Neural-network predictions for real and hypothetical materials (not calculations)

[ML-DFT (r2SCAN)] Sc4PaTi2ReN8 in R-3m: modulus of elasticity in shear = 159 GPa
[ML-r2SCAN+rVV10] Sb in R-3m, dilute Rh impurity: solution energy referenced to the solute's elemental chemical potential = 0.2 eV
[ML-r2SCAN+rVV10] Pd-terminated delafossite-type PdCoO2(0001)/Rh(111) interface (remark: this method failed a lab check): interface separation energy = 4.8 J m⁻²
[ML-r2SCAN+rVV10 with HSE06 band edges] Pbcn Mo2C(010) on I-42d CdSnAs2(110) (remark: this method failed a lab check): barrier height ΦBn = -0.3 eV
[ML-DFT (r2SCAN)] Hf6Sc3Ti4Ag2S20 in C2/m: estimated electronic band gap = 0.0 eV
[ML-HSE06 with spin–orbit coupling] Si/Si interface, pseudomorphic on Si0.75Ge0.25(001) (remark: this method failed a lab check): ΔEv (first layer relative to the second layer) = 0.0 eV
[ML-r2SCAN+rVV10] a-Zn10.7Sn9.9Zr9.6Al8O61.8 (remark: a learned potential made the glass): mass per unit volume = 5.4 g/cm³
[ML-hybrid DFT (HSE06)] KGaTeS in Cc: estimated electronic band gap = 3.0 eV
[ML-DFT (r2SCAN)] CaIrAs in P4_2/mmc: modulus of elasticity in shear = 41 GPa
[ML-r2SCAN+rVV10] Ca4As3 in Pbam: effective mass of electrons = 0.7 m_0
[ML-vdW-DF-cx] Hf8SnTe7Se32 in C2/m: enthalpy of formation = -0.7 eV per atom
[ML-DFT (r2SCAN)] Hf5Nb6Pd in P-6: free-carrier plasma frequency = 3.8 eV
[ML-r2SCAN+U] CuNi(SO4)2 in C2/m (remark: without LO-TO splitting): highest optical phonon frequency at Γ = 1243 cm^-1
[ML-DFT (r2SCAN)] Ca3YSi4 in Pmm2: bulk modulus K = 63 GPa
[ML-r2SCAN+rVV10 with HSE06 band edges] orthorhombic Sb2Se3(100)/orthorhombic CaSO4(010) junction: ΔEv (Sb2Se3 relative to CaSO4) = 3.0 eV
[ML-r2SCAN+rVV10] Sn2O4Se in Cm: estimated electronic band gap = 0.0 eV
[ML-hybrid DFT (HSE06)] Mg3(BO3)2 in Pnnm, Pm(Mg) defect (remark: further charges may be stable; 4f levels left out): (0/1−) CTL above the VBM = 6.2 eV
[ML-r2SCAN+rVV10] HfGe8Si3Te24 in P1, (101) face: surface energy per unit area = 0.4 J m⁻²
[ML-DFT (r2SCAN)] TbFeC in P4_2/mmc, (211) face: surface energy per unit area = 1.8 J m⁻²
[ML-DFT (r2SCAN)] amorphous SiO2/HfO2 with a mixed-oxide dipole layer (50% Ce, 50% Ti) (remark: a learned potential made the glass; this method failed a lab check; the HfO2 is largely crystalline): Vt shift = -0.39 V
[ML-r2SCAN+D3] amorphous Ge24Si16Te30Se30 (remark: a learned potential made the glass): estimated electronic gap not counting tail states = 1.4 eV
[ML-DFT (r2SCAN)] LiCr2I3 in P2_1/m: ε∞ (r2SCAN) = 5.3
[ML-hybrid DFT (HSE06)] MgF2 in Fm-3m, interstitial F (remark: further charges may be stable): (0/1−) CTL above the VBM = 2.6 eV
[ML-DFT (r2SCAN)] Ti2MoSi2 in P4/mbm, (301) surface: surface energy per unit area = 2.5 J m⁻²
[ML-DFT (r2SCAN)] Ca2SbN3 in P1, temperature: 300: r2SCAN-BTE orientationally averaged lattice thermal conductivity at 300 K in the isotopically pure limit = 4 W/mK
[ML-hybrid DFT (HSE06)] HfZrSn6O16 in Immm, substitutional vanadium impurity at the Sn site (remark: further charges may be stable): (1+/0) CTL above the VBM = 1.3 eV
[ML-DFT (r2SCAN)] CaPdZn2 in Cmcm: room-temperature resistivity = 18 μΩ-cm
[ML-r2SCAN+rVV10] C14H9Cu2N5I2 in P-1: effective mass of electrons = 5 m_0
[ML-r2SCAN+D4] CuTe in P-421m: modulus of elasticity in shear = 13 GPa
[ML-r2SCAN with HSE06 band edges] F-terminated diamond(111) contacted by Ta2Ni (remark: this method failed a lab check): barrier height ΦBn = 0.6 eV
[ML-r2SCAN+rVV10] La6Te5 in C2/m: bulk modulus K = 54 GPa
[ML-DFT (r2SCAN)] Sr2NiRh3 in R-3m: mean linear CTE at 300 K = 12 ppm/°C